C13H13NO2W (#4) by ML-r²SCAN+rVV10 shifted to the HSE06 gap -> α at 589 nm (direct transitions only) 0.0 per μm
Na6MoP4 (#186) by ML-r²SCAN+rVV10 shifted to the HSE06 gap -> α at 589 nm (direct transitions only) 19.3 per μm
Sr2CaFe3Te2SeO3 (P21/m) by ML-r²SCAN shifted to the HSE06 gap -> α at 589 nm (direct transitions only) 0.1 per μm
Zr2TeO3 (#12) by ML-r²SCAN+rVV10 shifted to the HSE06 gap -> α at 589 nm (direct transitions only) 7.5 per μm